Estimated by a model fitted to DFT

Compound; Symmetry; System; Functional; Remark; Result
α-Al2O3; R-3c; nearest-neighbor pair of a Zn_Al substitution and Ca at an Al site; estimated HSE06; shallow levels aren't counted; transition level for +2/+1 relative to the VBM 0.27 eV
baddeleyite-type HfO2; -; interstitial Li next to interstitial Li; ML-estimated HSE06; -; binding energy (positive if they attract) (Li_i(+1) + Li_i(+1) → Li_i–Li_i(+2)) -0.1 eV
SiC; F-43m; In_Si-V_Si pair carrying total charge 0, 3C; ML-estimated HSE06; -; activation energy for migration 6.46 eV
monoclinic ZrO2; P21/c; complex of the Sr-on-Zr substitution and one In atom in place of a host Zr atom at nearest-neighbour separation; estimated HSE06; -; energy gain upon In_Zr(-1) + Sr_Zr(0) → In_Zr–Sr_Zr(-1) 0.7 eV
wurtzite GaN; -; 1NN complex of one Ca atom in place of a host Ga atom with C occupying one Ga site; ML-predicted HSE06; -; complex binding energy with E_F at the conduction band's bottom 1.17 eV